compound & theory & remark & conduction band offset (barrier for electrons) [eV] \\
\hline
amorphous Si2In2O7/GaN insulator-semiconductor interface & ML-r²SCAN with hybrid band edges & a learned potential made the glass; this method failed a lab check & 0.3 \\
amorphous Be0.9Ba0.1O0.86N0.1/SiGe3 insulator-semiconductor interface & ML-r²SCAN with hybrid band edges & a learned potential made the glass; this method failed a lab check & 3.1 \\
amorphous Hf2La2O7/MoSe2 monolayer insulator-semiconductor interface & ML-r²SCAN with hybrid band edges & a learned potential made the glass; this method failed a lab check & 3.0 \\
amorphous MgSiO3 on GaN & ML-r²SCAN with hybrid band edges & a learned potential made the glass; this method failed a lab check & 3.0 \\
amorphous Co0.6Ge0.4O1.7 on Ge & ML-r²SCAN with hybrid band edges & a learned potential made the glass; this method failed a lab check & 1.6 \\
amorphous Zn0.6Ti0.4O1.4/WSe2 monolayer insulator-semiconductor interface & ML-r²SCAN with hybrid band edges & a learned potential made the glass; this method failed a lab check & 0.8 \\
amorphous Ge0.9B0.1O1.95/Si insulator-semiconductor interface & ML-r²SCAN with hybrid band edges & a learned potential made the glass; this method failed a lab check & 0.9 \\
amorphous LaScO3 on SiGe & ML-r²SCAN with hybrid band edges & a learned potential made the glass; this method failed a lab check & 2.2 \\
amorphous Hf0.8Sc0.2O1.38N0.35/4H-SiC insulator-semiconductor interface & ML-r²SCAN with hybrid band edges & a learned potential made the glass; this method failed a lab check & 0.3 \\
amorphous Ta2Hf2O9/GaN insulator-semiconductor interface & ML-r²SCAN with hybrid band edges & a learned potential made the glass; this method failed a lab check & 1.5 \\
amorphous Zr0.8Dy0.2O1.9/Si insulator-semiconductor interface & ML-r²SCAN with hybrid band edges & a learned potential made the glass; this method failed a lab check; 4f levels left out & 1.2 \\
amorphous Be0.6Hf0.4O1.4/MoTe2 monolayer insulator-semiconductor interface & ML-r²SCAN with hybrid band edges & a learned potential made the glass; this method failed a lab check & 2.4 \\
amorphous Hf0.8Sr0.2O1.8 on monolayer WSe2 & ML-r²SCAN with hybrid band edges & a learned potential made the glass; this method failed a lab check & 2.3 \\
amorphous La0.6P0.4O1.9/Si insulator-semiconductor interface & ML-r²SCAN with hybrid band edges & a learned potential made the glass; this method failed a lab check & 2.9 \\
amorphous Ta0.8Si0.2O1.37N0.15/GaN insulator-semiconductor interface & ML-r²SCAN with hybrid band edges & a learned potential made the glass; this method failed a lab check & 1.1 \\
amorphous Al0.6Si0.4N1.5/Ge insulator-semiconductor interface & ML-r²SCAN with hybrid band edges & a learned potential made the glass; this method failed a lab check & 1.9 \\